* MgV2O6 (C2/c), (110)-oriented surface: ML-r²SCAN ionization potential 8.79 eV
* Pd2As/AlGaN2(0001): ML-r²SCAN interface energy per unit area 1.41 J m⁻²